Q: What does ML-r2SCAN meta-GGA give for cubic AlFeNaH6 (space group F-43m) (at a temperature of 300 K)?
A: The frequency ω at which the normalized cumulative κL reaches 90% is 228 1/cm.

Task: estimate the ML-r2SCAN meta-GGA result for NbZrNi2 (space group P4/mmm).
Answer: bandgap calculated with spin–orbit coupling (SOC) 0.0 eV